Estimates, from a fitted model

For each compound: ML-estimated shear modulus [GPa]; ML-estimated volume modulus [GPa]
AgAlGe3O6.4S1.6 26.4 49.7
RuSe0.04S1.86 129 188
Ti6Al0.3Mn0.7SiC4 130 177
Na2Pr2FeF11 26.5 60
TaCr2AsO8 99 162
Cr0.96Mn0.04 113 159
Ta2MnC 121 239
Ti3Si0.39Ge0.61C2 133 174